Estimates for ideal, clean interfaces

LiZn (111) (Fd-3m)/tungsten diselenide (0001) (P63/mmc) interface; estimated r²SCAN+rVV10 (remark: this method failed a lab check: work of separation); work per unit area to separate the interface into two free surfaces 0.62 J/m²
tantalum hemicarbide (0001) (P-3m1)/gallium nitride (111)A (F-43m) interface; estimated r²SCAN+rVV10 (remark: this method failed a lab check: work of separation); work per unit area to separate the interface into two free surfaces 5.3 J/m²
zirconium dichloride (0001) (R3m)/zirconium oxysulfide (100) (P213) interface; estimated r²SCAN+rVV10; work per unit area to separate the interface into two free surfaces 0.29 J/m²
Pb(111) on CaO(110) (rock salt structure); estimated r²SCAN+rVV10 (remark: this method failed a lab check: a work of adhesion's change between two substrates); reversible work per unit area to separate the interface into two free surfaces 0.92 J/m²
Fm-3m PbTe(110) on P21/m TiS3(10-1); estimated r²SCAN+rVV10; work per unit area to separate the interface into two free surfaces 0.4 J/m²
platinum (110) (Fm-3m)/zirconium (10-10) (P63/mmc) interface; estimated r²SCAN+rVV10; work per unit area to separate the interface into two free surfaces 6.22 J/m²
Pnnm OsSb2(110) on Pnma YScO3(100); estimated r²SCAN+rVV10; work per unit area to separate the interface into two free surfaces 0.69 J/m²
copper (100) (Fm-3m)/tin niobate (100) (C2/c) interface; estimated r²SCAN+rVV10 (remark: this method failed a lab check: work of separation); work per unit area to separate the interface into two free surfaces 0.88 J/m²
Nb3Si2 (100) (P4/mbm)/tungsten (110) (Pm-3n) interface; estimated r²SCAN+rVV10; work per unit area to separate the interface into two free surfaces 4.54 J/m²
molybdenum (110) (Im-3m)/zinc sulfide (100) (F-43m) interface; estimated r²SCAN+rVV10 (remark: this method failed a lab check: work of separation); work per unit area to separate the interface into two free surfaces 2.54 J/m²
CaTi2O4 (001) (Cmcm)/hafnium nitride (100) (Fm-3m) interface; estimated r²SCAN+rVV10; work per unit area to separate the interface into two free surfaces 1.79 J/m²
Mo2GaC (0001) (P63/mmc)/tungsten trioxide (001) (P4/nmm) interface; estimated r²SCAN+rVV10 (remark: this method failed a lab check: work of separation); work per unit area to separate the interface into two free surfaces 1.67 J/m²
tantalum diboride (10-11) (P6/mmm)/cesium (110) (Im-3m) interface; estimated r²SCAN+rVV10; work per unit area to separate the interface into two free surfaces 0.83 J/m²
zirconium diboride (10-11) (P6/mmm)/bismuth (01-12) (R-3m) interface; estimated r²SCAN+rVV10; work per unit area to separate the interface into two free surfaces 1.79 J/m²
Pm-3m CoGa(111) on Pm-3m MgPd(111); estimated r²SCAN+rVV10; work per unit area to separate the interface into two free surfaces 3.12 J/m²
MgPSe3 (0001) (R-3)/6H silicon carbide (0001)A interface; estimated r²SCAN+rVV10; work per unit area to separate the interface into two free surfaces 0.56 J/m²
nickel (110) (Fm-3m)/Ta3Al2C (100) (P4132) interface; estimated r²SCAN+rVV10; work per unit area to separate the interface into two free surfaces 4.58 J/m²
ThIr5 (10-10) (P6/mmm)/Zr3Te (110) (I-4) interface; estimated r²SCAN+rVV10; work per unit area to separate the interface into two free surfaces 5.7 J/m²
tantalum nitride (100) (Fm-3m)/zinc diselenide (100) (Pa-3) interface; estimated r²SCAN+rVV10 (remark: this method failed a lab check: work of separation); work per unit area to separate the interface into two free surfaces 1.7 J/m²
TiW (111) (Fd-3m) [bcc (111)]/TiGa3 (001) (I4/mmm) interface; estimated r²SCAN+rVV10; work per unit area to separate the interface into two free surfaces 3.72 J/m²
Ag2GeS3 (100) (Cmc21)/copper aluminum disulfide (101) (I-42d) interface; estimated r²SCAN+rVV10; work per unit area to separate the interface into two free surfaces 0.43 J/m²
tungsten disulfide (0001) (P63/mmc)/potassium bromide (100) (Fm-3m) interface; estimated r²SCAN+rVV10; work per unit area to separate the interface into two free surfaces 0.22 J/m²
magnesium tungstate (−111) with a scandium (0001) overlayer; estimated r²SCAN+rVV10 (remark: this method failed a lab check: a work of adhesion's change between two substrates); reversible work per unit area to separate the interface into two free surfaces 3.11 J/m²
Sr(001) on InTaO4(010) (wolframite structure); estimated r²SCAN+rVV10 (remark: this method failed a lab check: a work of adhesion's change between two substrates); reversible work per unit area to separate the interface into two free surfaces 2.23 J/m²
zirconium trialuminide (001) (I4/mmm)/dititanium nitride (111) (P42/mnm) interface; estimated r²SCAN+rVV10; work per unit area to separate the interface into two free surfaces 3.59 J/m²
Ni3Sn4 (100) (C2/m)/silica (10-10) (P3221) interface; estimated r²SCAN+rVV10 (remark: this method failed a lab check: work of separation); work per unit area to separate the interface into two free surfaces 2.17 J/m²
zirconium disilicide (010) (Cmcm)/zinc sulfide (100) (F-43m) interface; estimated r²SCAN+rVV10 (remark: this method failed a lab check: work of separation); work per unit area to separate the interface into two free surfaces 2.05 J/m²
Nb4AlC3 (0001) (P63/mmc)/pentavanadium trisilicide (101) (I4/mcm) interface; estimated r²SCAN+rVV10; work per unit area to separate the interface into two free surfaces 4.5 J/m²
Fm-3m TbAs(100) on Fdd2 Sr3As4(110); estimated r²SCAN+rVV10 (remark: this method failed a lab check: work of separation); work per unit area to separate the interface into two free surfaces 0.88 J/m²
PaAs (100) (Fm-3m)/hafnium (10-11) (P63/mmc) interface; estimated r²SCAN+rVV10; work per unit area to separate the interface into two free surfaces 2.74 J/m²
HoMg (100) (Pm-3m)/Mo2GaC (0001) (P63/mmc) interface; estimated r²SCAN+rVV10; work per unit area to separate the interface into two free surfaces 3.54 J/m²
Mo-terminated trimolybdenum silicide (001) with a copper (001) overlayer; estimated r²SCAN+rVV10 (remark: this method has passed no lab check, and failed one on pairs that react); reversible work per unit area to separate the interface into two free surfaces 3.66 J/m²